Machine-learning estimates, not calculations

## B2 PrMg(100) on a cubic AlAs(110) substrate
estimated r2SCAN+rVV10 results
remark: this method failed a lab check: work of separation
work of interfacial separation: 1.87 J m-2

## rhombohedral Sb₂Te₃(0001) on a tetragonal SrTiN₂(001) substrate
estimated r2SCAN+rVV10 results
work of interfacial separation: 0.6 J m-2

## AgMg(110) on NiSi2(111) (fluorite structure)
estimated r2SCAN+rVV10 results
remark: this method has passed no lab check, and failed one on pairs that react
work of separation (WoS): 2.08 J m-2

## C49-structured TiSi₂(001) covered by Ca(001)
estimated r2SCAN+rVV10 results
remark: this method has passed no lab check, and failed one on pairs that react
work of separation (WoS): 1.71 J m-2

## Pm-3m TmTl(100) on Fm-3m Mg2Si(111)
estimated r2SCAN+rVV10 results
remark: this method failed a lab check: work of separation
work of interfacial separation: 1.61 J m-2

## bcc Nb(110) on a tetragonal TiSb₂(101) substrate
estimated r2SCAN+rVV10 results
work of interfacial separation: 3.3 J m-2

## AlB2-type YSi₂(10-11) on a tetragonal PrOCl(001) substrate
estimated r2SCAN+rVV10 results
remark: this method failed a lab check: work of separation
work of interfacial separation: 0.3 J m-2

## fcc Al(111) on a tetragonal Sn(101) substrate
estimated r2SCAN+rVV10 results
work of interfacial separation: 1.28 J m-2

## Fd-3m YRh2(111) on I4/mmm TiGa3(001)
estimated r2SCAN+rVV10 results
work of interfacial separation: 3.12 J m-2

## orthorhombic Pd₃B(001) on a perovskite GdGaO₃(001) substrate
estimated r2SCAN+rVV10 results
remark: this method failed a lab check: work of separation
work of interfacial separation: 2.18 J m-2

## cubic HoTe(100) on a cubic PbSe(110) substrate
estimated r2SCAN+rVV10 results
remark: this method failed a lab check: work of separation
work of interfacial separation: 0.85 J m-2

## cubic CdS(111)A on a trigonal Nd₂O₂S(0001) substrate
estimated r2SCAN+rVV10 results
work of interfacial separation: 0.78 J m-2

## hexagonal PtSn(10-11) on an orthorhombic V₃B₄(001) substrate
estimated r2SCAN+rVV10 results
work of interfacial separation: 3.87 J m-2

## ZrSi2-type HfGe₂(010) on a bcc Na(100) substrate
estimated r2SCAN+rVV10 results
work of interfacial separation: 1.21 J m-2

## cubic HfN(100) on a trigonal TiTe₂(0001) substrate
estimated r2SCAN+rVV10 results
work of interfacial separation: 1.5 J m-2

## Cmcm ScSi(001) on F-43m BeS(100)
estimated r2SCAN+rVV10 results
remark: this method failed a lab check: work of separation
work of interfacial separation: 1.42 J m-2

## Pm-3m ErMg(100) on P6/mmm LaGa2(10-12)
estimated r2SCAN+rVV10 results
work of interfacial separation: 2.42 J m-2

## P63/mmc ZrNi3(10-10) on P-421c Pd4Se(100)
estimated r2SCAN+rVV10 results
work of interfacial separation: 4.06 J m-2

## hexagonal LaZn₅(10-10) on a tetragonal Ba₂Nb₅O₉(001) substrate
estimated r2SCAN+rVV10 results
work of interfacial separation: 1.95 J m-2

## bcc Na(110) on an orthorhombic Zn₂SnO₄(010) [spinel (110)] substrate
estimated r2SCAN+rVV10 results
remark: this method failed a lab check: work of separation
work of interfacial separation: 2.31 J m-2

## cubic LaSn₃(111) on a rock-salt LiH(100) substrate
estimated r2SCAN+rVV10 results
remark: this method failed a lab check: work of separation
work of interfacial separation: 0.4 J m-2

## Pm-3m YZn(100) on I4/mmm WSi2(001)
estimated r2SCAN+rVV10 results
work of interfacial separation: 3.76 J m-2

## α-Pa(110) on a SiC(111)A [F-43m] substrate
estimated r2SCAN+rVV10 results
remark: this method failed a lab check: work of separation
work of interfacial separation: 5.16 J m-2

## tetragonal Sn(100) on a hexagonal NdGa₂(10-12) substrate
estimated r2SCAN+rVV10 results
work of interfacial separation: 1.63 J m-2